* In0.6875Al0.3125As/Al0.9375Ga0.0625As0.5625Sb0.4375 on In0.5Ga0.5As(001): ML-HSE06 with spin–orbit coupling (remark: this method failed a lab check) band offset CBM(second layer) − CBM(first layer) 0.62 eV
* In0.375Ga0.625As0.875Sb0.125/In0.6875Ga0.3125As0.3125P0.6875 on GaAs(110): ML-HSE06 with spin–orbit coupling (remark: this method failed a lab check) band offset CBM(second layer) − CBM(first layer) 0.15 eV
* InGaP (In content 81.25%)/ZnTe heterojunction (substrate: GaSb(001)): ML-HSE06 with spin–orbit coupling (remark: this method failed a lab check) band offset CBM(second layer) − CBM(first layer) 1.12 eV
* Zn0.5625Cd0.4375S/In0.1875Ga0.8125As on GaAs(001): ML-HSE06 with spin–orbit coupling (remark: this method failed a lab check) band offset CBM(second layer) − CBM(first layer) -0.04 eV
* InAs/HgZnTe (Hg content 25%) heterojunction (substrate: GaSb(110)): ML-HSE06 with spin–orbit coupling (remark: this method failed a lab check) band offset CBM(second layer) − CBM(first layer) 1.17 eV
* ZnSSe (Se content 87.5%)/SiGe (Ge content 28.125%) heterojunction (substrate: GaAs(001)): ML-HSE06 with spin–orbit coupling (remark: this method failed a lab check) band offset CBM(second layer) − CBM(first layer) -0.41 eV
* Ge/Si0.78125Ge0.1875Sn0.03125 heterojunction (substrate: Si(001)): ML-HSE06 with spin–orbit coupling (remark: this method failed a lab check) band offset CBM(second layer) − CBM(first layer) -0.35 eV
* Ge/AlAsP (P content 37.5%) heterojunction (substrate: AlP0.625Sb0.375(001)): ML-HSE06 with spin–orbit coupling (remark: this method failed a lab check) band offset CBM(second layer) − CBM(first layer) -0.10 eV
* SiGe (Ge content 90.625%)/GeSn (Sn content 12.5%) heterojunction (substrate: Si0.75Ge0.25(001)): ML-HSE06 with spin–orbit coupling (remark: this method failed a lab check) band offset CBM(second layer) − CBM(first layer) -0.10 eV
* InGaAs (In content 75%)/AlPSb (Sb content 31.25%) heterojunction (substrate: GaAs(001)): ML-HSE06 with spin–orbit coupling (remark: this method failed a lab check) band offset CBM(second layer) − CBM(first layer) 0.51 eV
* Al0.75Ga0.25Sb/MgSe0.875Te0.125 on AlSb(001): ML-HSE06 with spin–orbit coupling (remark: this method failed a lab check) band offset CBM(second layer) − CBM(first layer) -0.28 eV
* Ge/Si0.4375Ge0.4375Sn0.125 on Si(001): ML-HSE06 with spin–orbit coupling (remark: this method failed a lab check) band offset CBM(second layer) − CBM(first layer) -0.28 eV
* In0.125Ga0.875Sb/In0.125Al0.875As0.1875Sb0.8125 on InP(001): ML-HSE06 with spin–orbit coupling (remark: this method failed a lab check) band offset CBM(second layer) − CBM(first layer) 0.07 eV
* InAlAs (In content 50%)/InAsP (P content 93.75%) heterojunction (substrate: GaSb(001)): ML-HSE06 with spin–orbit coupling (remark: this method failed a lab check) band offset CBM(second layer) − CBM(first layer) -0.18 eV
* ZnSe/AlAsSb (Sb content 31.25%) heterojunction (substrate: InP(001)): ML-HSE06 with spin–orbit coupling (remark: this method failed a lab check) band offset CBM(second layer) − CBM(first layer) 0.35 eV
* GaAsSb (Sb content 31.25%)/AlGaAs (Al content 37.5%) heterojunction (substrate: Ge(110)): ML-HSE06 with spin–orbit coupling (remark: this method failed a lab check) band offset CBM(second layer) − CBM(first layer) 0.21 eV
* GaSb/Al0.9375Ga0.0625As0.125Sb0.875 heterojunction (substrate: ZnTe(001)): ML-HSE06 with spin–orbit coupling (remark: this method failed a lab check) band offset CBM(second layer) − CBM(first layer) 0.34 eV
* HgCdS (Hg content 31.25%)/MgS heterojunction (substrate: CdS(001)): ML-HSE06 with spin–orbit coupling (remark: this method failed a lab check) band offset CBM(second layer) − CBM(first layer) 1.72 eV
* AlSb/AlGaSb (Al content 56.25%) heterojunction (substrate: AlSb(001)): ML-HSE06 with spin–orbit coupling (remark: this method failed a lab check) band offset CBM(second layer) − CBM(first layer) -0.10 eV
* In0.0625Al0.4375Ga0.5N/In0.1875Al0.1875Ga0.625N heterojunction (substrate: GaN(0001)): ML-HSE06 with spin–orbit coupling (remark: this method failed a lab check) band offset CBM(second layer) − CBM(first layer) -0.61 eV
* AlAsSb (Sb content 25%)/AlAsSb (Sb content 56.25%) heterojunction (substrate: InP(110)): ML-HSE06 with spin–orbit coupling (remark: this method failed a lab check) band offset CBM(second layer) − CBM(first layer) 0.00 eV
* GaAs0.625Sb0.375/GaAs0.4375Sb0.5625 on GaAs(001): ML-HSE06 with spin–orbit coupling (remark: this method failed a lab check) band offset CBM(second layer) − CBM(first layer) 0.09 eV
* Al0.6875Ga0.3125As/Al0.625Ga0.375Sb on InAs(001): ML-HSE06 with spin–orbit coupling (remark: this method failed a lab check) band offset CBM(second layer) − CBM(first layer) 0.62 eV
* GaP0.375Sb0.625/In0.875Ga0.125As0.375P0.625 on InP(001): ML-HSE06 with spin–orbit coupling (remark: this method failed a lab check) band offset CBM(second layer) − CBM(first layer) -0.55 eV
* In0.4375Ga0.5625As0.375Sb0.625/ZnSTe (Te content 31.25%) heterojunction (substrate: GaAs(110)): ML-HSE06 with spin–orbit coupling (remark: this method failed a lab check) band offset CBM(second layer) − CBM(first layer) 0.46 eV
* Si0.4375Ge0.5Sn0.0625/SiSn (Sn content 9.375%) heterojunction (substrate: GaAs(001)): ML-HSE06 with spin–orbit coupling (remark: this method failed a lab check) band offset CBM(second layer) − CBM(first layer) -0.35 eV
* AlGaAs (Al content 18.75%)/In0.0625Al0.9375As0.5P0.5 heterojunction (substrate: GaAs(001)): ML-HSE06 with spin–orbit coupling (remark: this method failed a lab check) band offset CBM(second layer) − CBM(first layer) -0.20 eV
* In0.5625Al0.4375As0.3125P0.6875/In0.5Ga0.5As0.5Sb0.5 heterojunction (substrate: GaSb(001)): ML-HSE06 with spin–orbit coupling (remark: this method failed a lab check) band offset CBM(second layer) − CBM(first layer) -0.39 eV
* Hg0.3125Cd0.25Mg0.4375S0.6875Se0.3125/Hg0.0625Zn0.9375Se0.875Te0.125 on Hg0.25Mg0.75Se(001): ML-HSE06 with spin–orbit coupling (remark: this method failed a lab check) band offset CBM(second layer) − CBM(first layer) 0.46 eV
* In0.6875Al0.3125As0.3125Sb0.6875/Al0.25Ga0.75As0.3125Sb0.6875 on InP(001): ML-HSE06 with spin–orbit coupling (remark: this method failed a lab check) band offset CBM(second layer) − CBM(first layer) 0.21 eV
* InGaAs (In content 50%)/AlAsP (P content 81.25%) heterojunction (substrate: ZnSe(001)): ML-HSE06 with spin–orbit coupling (remark: this method failed a lab check) band offset CBM(second layer) − CBM(first layer) 0.11 eV
* ZnCdSe (Zn content 37.5%)/MgSTe (Te content 37.5%) heterojunction (substrate: InP(110)): ML-HSE06 with spin–orbit coupling (remark: this method failed a lab check) band offset CBM(second layer) − CBM(first layer) 1.17 eV